Surrogate-model predictions

* V2B3 (010) [Cmcm] with a LaZn5 (10-10) [P6/mmm] overlayer: ML-estimated r²SCAN+rVV10 work of separation 3.75 J/m²